Surrogate-model predictions

compound  symmetry  case  functional  remark  result
monoclinic ZrO2  -  Ba substituting for Zr next to a Si_O substitution  ML-HSE06  shallow levels aren't counted  transition level for -3/-4 relative to the VBM 4.14 eV
rutile GeO2  P42/mnm  nearest-neighbor pair of a Na_i interstitial and substitutional Ge on the O sublattice  estimated HSE06  -  binding energy (positive if they attract) (Ge_O(-1) + Na_i(+1) → Ge_O–Na_i(0)) 0.69 eV